Estimates for ideal, clean interfaces

Q: What does ML-r2SCAN+rVV10 give for orthorhombic MgSiN2(010) on orthorhombic LaGaO3(110)?
A: The work of interfacial separation is 1.81 J/m^2.

Task: estimate the ML-r2SCAN+rVV10 result for hexagonal Mg(10-10) on tetragonal Sr2ZnN2(001) (remark: this method failed a lab check: work of separation).
Answer: work of interfacial separation 0.91 J/m^2

Q: What does ML-r2SCAN+rVV10 give for tetragonal HfSiS(001) on bcc Cr(110)?
A: The work of interfacial separation is 1.92 J/m^2.

Task: estimate the ML-r2SCAN+rVV10 result for tetragonal MoSi2(110) on hexagonal Co(0001).
Answer: work of interfacial separation 4.24 J/m^2

Q: What does ML-r2SCAN+rVV10 give for hexagonal TiSe(10-10) on cubic ZnSe(110) (remark: this method failed a lab check: work of separation)?
A: The work of interfacial separation is 0.26 J/m^2.

Task: estimate the ML-r2SCAN+rVV10 result for Fm-3m Pd(111) on Im-3m Mo(110).
Answer: work of interfacial separation 5.11 J/m^2

Q: What does ML-r2SCAN+rVV10 give for trigonal TiSe2(0001) on trigonal BiPO4(0001) (remark: this method failed a lab check: work of separation)?
A: The work of interfacial separation is 0.26 J/m^2.

Task: estimate the ML-r2SCAN+rVV10 result for bcc Mo(100) on cubic Rb2TeCl6(110) (remark: this method failed a lab check: work of separation).
Answer: work of interfacial separation 2.29 J/m^2

Q: What does ML-r2SCAN+rVV10 give for tetragonal Ta2Si(101) on orthorhombic NiFe2O4(100) [spinel (110)] (remark: this method failed a lab check: work of separation)?
A: The work of interfacial separation is 2.9 J/m^2.

Q: What does ML-r2SCAN+rVV10 give for P63/mcm Hf5Ge3(10-10) on Fddd Ag2SO4(011) (remark: this method failed a lab check: work of separation)?
A: The work of interfacial separation is 2.79 J/m^2.

Q: What does ML-r2SCAN+rVV10 give for orthorhombic BaMgF4(010) on rhombohedral BaTiO3(11-20)?
A: The work of interfacial separation is 0.96 J/m^2.

Q: What does ML-r2SCAN+rVV10 give for P-43m Cu3TaSe4(110) on Pa-3 FeS2(100)?
A: The work of interfacial separation is 0.71 J/m^2.

Q: What does ML-r2SCAN+rVV10 give for tetragonal BAsO4(100) on hexagonal CdSe(10-10)?
A: The work of interfacial separation is 0.49 J/m^2.

Task: estimate the ML-r2SCAN+rVV10 result for Fm-3m ZrC(100) on P63/mmc Mo2GaC(10-12).
Answer: work of interfacial separation 2.02 J/m^2

Q: What does ML-r2SCAN+rVV10 give for bcc Mo(100) on hexagonal PrBr3(11-20) (remark: this method failed a lab check: work of separation)?
A: The work of interfacial separation is 0.89 J/m^2.

Task: estimate the ML-r2SCAN+rVV10 result for Pm-3n V3Si(100) on Pm-3m HoHg(100).
Answer: work of interfacial separation 3.14 J/m^2